Machine-learning estimates for real and hypothetical materials (not simulated directly):

HfGe2 on AlGaSb2(001) by ML-r²SCAN => interface energy per unit area 0.55 J m⁻²